Estimated by a model fitted to DFT

crystal  functional  remark  ideal work of separation [J/m2]
Fm-3m Co2MnGa(100) on P-43m Cu3TaS4(100)  ML-predicted r²SCAN+rVV10  this method failed a lab check: work of separation  1.65
hexagonal Pt₂B(0001)/rhombohedral BaTiF₆(10-10) interface  ML-predicted r²SCAN+rVV10  this method failed a lab check: work of separation  0.41
hexagonal Be(0001)/rhombohedral Ti₈C₅(01-12) interface  ML-predicted r²SCAN+rVV10  -  2.99
rock salt-structured HfC(001) covered by Ca(111)  ML-predicted r²SCAN+rVV10  this method has passed no lab check, and failed one on pairs that react  1.7
cubic TaN(100)/tetragonal AlInAs₂(100) [zincblende (110)] interface  ML-predicted r²SCAN+rVV10  this method failed a lab check: work of separation  1.22
I41md NbP(101) on Fm-3m PbTe(111)  ML-predicted r²SCAN+rVV10  this method failed a lab check: work of separation  1.26
Pm-3m Ti3AlN(110) on Im-3m Na(110)  ML-predicted r²SCAN+rVV10  -  1.13
P63/mmc NbSe2(0001) on R-3m PdCoO2(01-12)  ML-predicted r²SCAN+rVV10  -  0.91
β-W(110)/cubic Lu₂O₃(110) interface  ML-predicted r²SCAN+rVV10  this method failed a lab check: work of separation  2.4
hexagonal TaB₂(10-11)/B2 TbMg(110) interface  ML-predicted r²SCAN+rVV10  -  2.7
hexagonal Zr₅Al₃C(10-10)/cubic OsSi(110) interface  ML-predicted r²SCAN+rVV10  this method failed a lab check: work of separation  4.22
hexagonal Zn(0001)/orthorhombic Mo₂C(111) interface  ML-predicted r²SCAN+rVV10  -  3.05
fcc Cu(111)/tetragonal TiGa₃(001) interface  ML-predicted r²SCAN+rVV10  -  3.07
tetragonal HgCdTe₂(112) [zincblende (110)]/rhombohedral RbHoSe₂(10-14) interface  ML-predicted r²SCAN+rVV10  -  0.37
Pm-3m Ni3Si(110) on I4/mmm Bi2O2Te(103)  ML-predicted r²SCAN+rVV10  this method failed a lab check: work of separation  2.11
hexagonal YGa₂(11-20)/orthorhombic Nb₃B₄(101) interface  ML-predicted r²SCAN+rVV10  -  3.51